Surrogate-model predictions (not calculations).

Calculations on the interface of β-(Al0.75In0.25)2O3 with β-(Al0.75Ga0.25)2O3, strained to β-Al0.5Ga1.5O3 (−201) with an ML model of a dielectric-dependent hybrid + SOC (remark: this method failed a lab check) yield a CBM of the second layer relative to the first layer of 0.3 eV. Calculations on the interface of NaSbO3 with YSc0.25In0.75O3, strained to SrTiO3 (001) with an ML model of a dielectric-dependent hybrid + SOC (remark: this method failed a lab check) yield a CBM of the second layer relative to the first layer of 3.1 eV. With an ML model of a dielectric-dependent hybrid + SOC, we obtain for the interface of β-(Al0.625Ga0.375)2O3 with β-Al0.75In0.5Ga0.75O3, strained to β-Al1.5Ga0.5O3 (−201) (remark: this method failed a lab check) a CBM of the second layer relative to the first layer of -1.1 eV. Calculations on the interface of K0.5Na0.5TaO3 with SrZrO3, strained to K0.5Na0.5TaO3 (001) with an ML model of a dielectric-dependent hybrid + SOC (remark: this method failed a lab check) yield a CBM of the second layer relative to the first layer of 1.8 eV. Calculations on the interface of Sr0.5Pb0.5SnO3 with NaSbO3, strained to KTaO3 (001) with an ML model of a dielectric-dependent hybrid + SOC (remark: this method failed a lab check) yield a CBM of the second layer relative to the first layer of -1.8 eV. Calculations on the interface of KNbO3 with Sr0.5Ca0.5SnO3, strained to SrTiO3 (001) with an ML model of a dielectric-dependent hybrid + SOC (remark: this method failed a lab check) yield a CBM of the second layer relative to the first layer of 1.4 eV. With an ML model of a dielectric-dependent hybrid + SOC, we obtain for the interface of BiScO3 with Ba0.5Ca0.5Zr0.25Hf0.75O3, strained to AgNbO3 (001) (remark: this method failed a lab check) a CBM of the second layer relative to the first layer of 0.9 eV. Calculations on BiSc0.5Lu0.5O3/PbZr0.75Hf0.25O3 on BaTiO3(001) with an ML model of a dielectric-dependent hybrid + SOC (remark: this method failed a lab check) yield a CBM of the second layer relative to the first layer of -0.6 eV.